Estimated by a model fitted to DFT

compound	theory	remark	result
I41/amd SrCu2O2(101) on P3121 GaPO4(0001)	ML-r2SCAN+rVV10	-	work of interfacial separation 2 J m⁻²
Hf(0001) on Ga2O3(010) (β-gallia structure)	ML-r2SCAN+rVV10	this method failed a lab check: a work of adhesion's change between two substrates	work of separation (WoS) 4.3 J m⁻²
Ni$_{3}$Se$_{2}$ (10-11) on MoSi$_{2}$ (001)	ML-r2SCAN+rVV10	-	work of interfacial separation 1.9 J m⁻²
cubic TaN (100) on Ga$_{2}$Te$_{5}$ (101)	ML-r2SCAN+rVV10	this method failed a lab check: work of separation	work of interfacial separation 1.1 J m⁻²
P63/mmc MnSb(10-11) on P21/m ZrTe3(001)	ML-r2SCAN+rVV10	-	work of interfacial separation 0.9 J m⁻²
Ti$_{3}$O (10-10) on YAlO$_{3}$ (110)	ML-r2SCAN+rVV10	this method failed a lab check: work of separation	work of interfacial separation 2.4 J m⁻²
Ni$_{3}$Si (110) on Mn$_{2}$Au (001)	ML-r2SCAN+rVV10	-	work of interfacial separation 4.4 J m⁻²
Cmcm Hf3AlN(010) on Fm-3m HfN(100)	ML-r2SCAN+rVV10	-	work of interfacial separation 2.8 J m⁻²